Estimated by a model fitted to DFT

Calculations on hexagonal GaN(11-20) deposited on cubic FeS2(100) with ML-r2SCAN+rVV10 yield a work of interfacial separation of 2.29 J/m².
Calculations on hexagonal TiSe(10-10) deposited on NaCl-type TmN(100) with ML-r2SCAN+rVV10 (remark: this method failed a lab check: work of separation) yield a work of interfacial separation of 0.77 J/m².
Calculations on monoclinic As2Te3(001) deposited on rhombohedral ZnPdF6(0001) with ML-r2SCAN+rVV10 yield a work of interfacial separation of 0.8 J/m².
Calculations on R-3c NdAlO3(10-14) on Fm-3m BaF2(110) with ML-r2SCAN+rVV10 yield a work of interfacial separation of 0.89 J/m².